Surrogate-model predictions

According to ML-predicted HSE06, Mg_Si–Sb_C in 4H-SiC [P6_3mc, #186] has a pair binding energy for (Mg_Si–Sb_C)^{-} formed from Mg_Si^{2-} + Sb_C^{+} (positive if bound) of 1.28 eV.
At the surrogate HSE06 level, Si_In–Ti_Ga in CuAu-I ordered InGaAs2 (an ordered alloy) shows a pair binding energy for neutral defects (positive if bound) of -0.29 eV.
At the estimated HSE06 level, Zr on Hf's site next to interstitial H in monoclinic HfO2 [P21/c] (remark: shallow levels aren't counted) shows a transition level ε(+/-) measured from the VBM of 4 eV.
According to ML-predicted HSE06, Fe_Al–V_O in theta-Al2O3 has a pair binding energy for (Fe_Al–V_O)^{2-} formed from Fe_Al^{2-} + V_O^{0} (positive if bound) of 1.36 eV.
According to ML-HSE06, F_N–La_Ga in hexagonal GaN has a pair binding energy for (F_N–La_Ga)^{2+} formed from F_N^{2+} + La_Ga^{0} (positive if bound) of 0.74 eV.
At the ML-predicted HSE06 level, Sb_La–Sn_La in hexagonal La2O3 [P-3m1, #164] shows a pair binding energy for (Sb_La–Sn_La)^{5-} formed from Sb_La^{2-} + Sn_La^{3-} (positive if bound) of -0.02 eV.
According to surrogate HSE06, N on Ge's site next to interstitial K in diamond-cubic Ge [Fd-3m] has a pair binding energy for neutral defects (positive if bound) of 1.39 eV.
According to estimated HSE06, I_O–Mg_Zr in monoclinic ZrO2 [P2_1/c, #14] (remark: shallow levels aren't counted) has a transition level ε(-/2-) measured from the VBM of 5.18 eV.